Output of a DFT surrogate for materials that may not exist (not first-principles results).

We ran ML-r2SCAN with HSE06 band edges on the 3C-SiC(110)–Hf3Rh5 interface (remark: this method failed a lab check) and found that its φBn is 0.68 eV. When the Si(111)–HfN interface is calculated with ML-r2SCAN with HSE06 band edges (remark: this method failed a lab check), the φBn is 0.51 eV. When LaZn on diamond(111) is calculated with ML-r2SCAN with HSE06 band edges (remark: this method failed a lab check), the φBn is 4.15 eV. When the Si(111)–PtSn4 interface is calculated with ML-r2SCAN with HSE06 band edges (remark: this method failed a lab check), the φBn is 0.70 eV. We ran ML-r2SCAN with HSE06 band edges on the Si(100)–Fe5Si3 interface, with segregated Sn (remark: this method failed a lab check) and found that its φBn is 0.54 eV. When the CdSe(0001)–AuCu interface is calculated with ML-r2SCAN with HSE06 band edges (remark: this method failed a lab check), the φBn is 0.11 eV. We ran ML-r2SCAN with HSE06 band edges on the InAs(100)–ScGa2 interface (remark: this method failed a lab check) and found that its φBn is -0.56 eV. We ran ML-r2SCAN with HSE06 band edges on the Si(111)–HfSn interface (remark: this method failed a lab check) and found that its φBn is 0.30 eV.